Estimates, from a fitted model

Each compound, then its ML-estimated workfunction [electron volts]
P0.2Y0.8 3.1
CaHF 3.5
FeKAs 2.2
Si0.2P0.8 5.0
La0.56Ca0.44B6 2.8
Sr0.06Ba0.94MoO4 4.5
Im-3m Ba0.4Eu0.6 2.3
Ni3Pb 4.4
P-31c CuCrP2O6 5.3
Hf3Al0.47Si1.53 4.0
Cu28Mn3 4.6
ZrS0.16Se1.84 5.3
Fe7Se2S5 5.0
LaB1.174Au4.696 4.2
Cr0.01Mn0.99 4.1
Tb0.2Ce0.8B6.2 2.7
Te0.9Se0.1 5.0
CaAg0.08Cu1.92S2 4.5
AgLaSrSe3 4.2
Bi2Ni 4.0
Ga0.96Ni0.04 4.3
LiKSb2S4 4.4
Bi5S7 5.0
Rb0.4TeAu0.6 4.4